Crystal & Space group & Method & Result \\
\hline
CuZr2O5 & No. 230 & ML-r²SCANh & optical permittivity ε_opt 4.8 \\
KFeH4As4O14 & P-1 & ML-HSE06 & optical permittivity ε_opt 2.8 \\
BeHgSi2P4 & No. 82 & ML-r2SCAN & optical permittivity ε_opt 10 \\
Bi2NiB4O10 & No. 14 & ML-r²SCAN+U and HSE06 & optical permittivity ε_opt 4.0 \\
N2H4Cl2Pt & No. 2 & ML-r²SCAN and r²SCAN+rVV10 & optical permittivity ε_opt 3.9 \\
MgAl6Nb6O18 & No. 148 & ML-r²SCAN+U and HSE06 & optical permittivity ε_opt 5.1 \\
Ca2MnAu2O7 & No. 113 & ML-r²SCAN+U and HSE06 & optical permittivity ε_opt 5.0 \\
CaRaCd2F8 & No. 26 & ML-HSE06 & optical permittivity ε_opt 2.4 \\
Dy3MnGaS7 & No. 173 & ML-HSE06 & optical permittivity ε_opt 6.5 \\
VAsRu2O7 & No. 40 & ML-HSE06 & optical permittivity ε_opt 7.8 \\
NaBaIrH6 & No. 216 & ML-r2SCAN & optical permittivity ε_opt 3.5 \\
Y11Ga20VO48 & No. 5 & ML-r2SCAN & optical permittivity ε_opt 3.9 \\
Ba3W2O9 & No. 167 & ML-r2SCAN & ε∞ (r2SCAN) 3.9 \\
Y2Be2GeP6O14 & P21 & ML-r²SCANh & optical permittivity ε_opt 3.6 \\
RbScZr2O6 & No. 162 & ML-r2SCAN & optical permittivity ε_opt 3.3 \\
LaOF & R-3m & ML-r2SCAN & optical permittivity ε_opt 3.4 \\
ordered KNa0.75Li0.25CdTe2 & No. 160 & ML-r2SCAN & ε∞ (r2SCAN) 5.3 \\
cubic Sr2ZnMoO6 & - & ML-r2SCAN & ε∞ (r2SCAN) 4.8 \\
MoSe3O8 & No. 206 & ML-HSE06, on the structure from r²SCAN+rVV10 & ε∞ (HSE06) 4.1 \\
BaLaMgTaO6 & Pc & ML-r2SCAN & optical permittivity ε_opt 4.3 \\
Cs12Zn17GeS24 & No. 5 & ML-r2SCAN & ε∞ (r2SCAN) 4.3 \\
LaGa3(BO3)4 & No. 155 & ML-HSE06 & optical permittivity ε_opt 3.3 \\
C20H18N2O6 & No. 7 & ML-HSE06 & optical permittivity ε_opt 2.9 \\
Cd5Si5Ag6Bi2Te12S8 & Pmn21 & ML-r2SCAN & ε∞ (r2SCAN) 9 \\